Estimated by a model fitted to DFT

Within surrogate hybrid DFT (HSE06), Li on Al's site next to interstitial O in α-Al2O3 [R-3c] is found to have a binding energy (positive if they attract) (Li_Al(-1) + O_i(+1) → Li_Al–O_i(0)) of 2.12 eV.

The P–Se complex (PHf–SeO) in m-hafnia was studied in ML-hybrid DFT (HSE06), where its binding energy (positive if they attract) (P_Hf(+1) + Se_O(+2) → P_Hf–Se_O(+3)) equals 1.29 eV.